Throughout this document, values are a machine-learned model's estimates of what the named functional would produce, not calculations or measurements. Some random noise has been added.

This section concerns a vacancy of Ga next to Sb on In's site in CuAu-I ordered InGaAs2 (P-4m2, an ordered alloy), whose pair binding energy for neutral defects (energy released on pairing) in ML-predicted HSE is 1.8 eV.
The value we adopt for the ML-predicted HSE binding energy (neutral defects, > 0 is attractive) of a complex of Fe in an interstitial position and Au in an interstitial position in quartz (silica) (P3_221, trigonal) is 2.4 eV.
If ML-predicted HSE is used for the C_Ge–Na_i center in zinc blende Si0.5Ge0.5 (an ordered alloy), the resulting binding energy of the complex for neutral defects (positive = bound) is 0.3 eV.
For the F_i-Al_i complex in zircon (ZrSiO4), the binding energy Eb (neutral pair from neutral constituents, energy released on pairing) at the ML-predicted HSE level of theory is 5.9 eV.
Within ML-predicted HSE, the association energy (neutral pair from neutral constituents, isolated defects minus complex) for Hf on Ge's site next to interstitial S in zinc-blende SiGe (F-43m, an ordered alloy) comes to 2.17 eV.
The ML-predicted HSE functional places the complex binding energy for neutral pair from neutral constituents (positive = bound) for the (Au_B–Si_N) defect complex in hexagonal BN at about 5.4 eV.
The table lists the ML-predicted HSE binding energy (positive if they attract) (between neutral defects) for the Si-S pair (Si_O–S_O) in θ-Al2O3 (C2/m) as about -1.32 eV.
The short answer is that the ML-predicted r²SCAN interfacial dopant segregation energy for phosphorus on the Ge sublattice at the buried interface of TaGe<sub>2</sub>-covered Ge(111) (remark: an idealized interface) is -1.4 eV.
System: the Pd(001)-on-Pd-terminated PdCoO<sub>2</sub>(0001) interface carrying a sheet density of 6.1e14 zirconium atoms per cm² (remark: not checked against measurements); functional: ML-predicted r²SCAN; relaxed work of separation (impurity left on the energetically preferred surface): 3.4 J/m².
The ML-predicted HSE number for the attachment energy (one extra neutral interstitial joining a neutral cluster, positive if bound) of a dopant-vacancy complex of composition GeV in diamond cubic Si (Fd-3m) after capturing zinc at an interstitial site is 5.39 eV.
The association energy (neutral pair from neutral constituents, energy cost of separating the pair) that ML-predicted HSE assigns to Br on Se's site next to interstitial B in zinc-blende ZnSe (F-43m) is 0.60 eV.
Within the ML-predicted HSE approximation, the E_bind (> 0 is attractive) for neutral pair from neutral constituents for the O–In complex (O(i)–In(Si)) in zinc blende Si0.5Ge0.5 (F-43m, no. 216, compositionally ordered alloy) takes the value about 0.3 eV.
As for a nearest-neighbor B_Si–Ru_Si pair in diamond cubic Si, the complex binding energy (positive = bound) for neutral pair from neutral constituents with ML-predicted HSE comes out at about 0.3 eV.
The ML-predicted HSE prediction for the complex binding energy (> 0 is attractive) for neutral defects of a pair made of a Bi-for-Ge substitution and a C interstitial defect in zincblende Si₀.₅Ge₀.₅ (ordered mixed crystal) is 0.8 eV.
Our ML-predicted r²SCAN estimate of the relaxed work of separation (impurity left on the energetically preferred surface) for Ti-terminated TiB<sub>2</sub>(0001) covered first with hydrogen at a dose of 1.4e15 cm^-2 and then with Zr(0001) (remark: not checked against measurements) is 2.72 J/m².
